# Neural-network predictions for real and hypothetical materials (not calculations)

crystal & space group & theory & saturation magnetization [T] \\
\hline
CoAsP & Pmn21 & ML-r2SCAN & 0.05 \\
HfV$_6$Sn$_4$ & P6/mmm, No. 191 & ML-r2SCAN & 0.00 \\